Estimates, from a fitted model

Columns: ML-estimated θ_D [K]; ML-estimated compression modulus [gigapascals]; ML-estimated coefficient of thermal conductivity [W/(m K)]; ML-estimated atomic volume Ω [Å³]
Zr3.4Nb0.6Pd3 = 236 130 13.9 18.65
Ca4Rh7Sb6 = 266 100 12.3 19.85
Na2MnC2O6 (R-3m, No. 166) = 476 71 2.64 11.05
CaCo0.8Ir0.2Si3 = 445 100 18.3 16.46
NbTaTiBZr = 334 150 23.3 16.35
CePt3Al0.39Si0.61 = 227 140 10.1 17.70
SrGdPO = 319 76 2.55 21.3
Mo4.62Re0.38Si3 = 522 250 13.0 14.16